Machine-learning estimates, not calculations

According to ML-predicted DFT-HSE06, the complex formed by a P substitutional on B and a Se substitutional on N in hexagonal BN (remark: shallow levels aren't counted) has an acceptor ionization energy (0/-1) of 3.76 eV.
At the ML-estimated DFT-HSE06 level, the complex formed by an Ag substitutional on Ge and a S substitutional on O in alpha-quartz GeO2 (space group P3121) shows an E_b (> 0 is attractive) for Ag_Ge× + S_O•• -> (Ag_Ge-S_O)•• of 5.08 eV.
At the ML-predicted DFT-HSE06 level, Zr on Ga's site next to interstitial C in beta-Ga2O3 (space group C2/m) shows an E_b (> 0 is attractive) for neutral pair from neutral constituents of 0.25 eV.
At the ML-estimated DFT-HSE06 level, Si on Hf's site next to W on Hf's site in HfO2 (space group Pca21) (remark: shallow levels aren't counted) shows an acceptor ionization energy (0/-1) of 4.81 eV.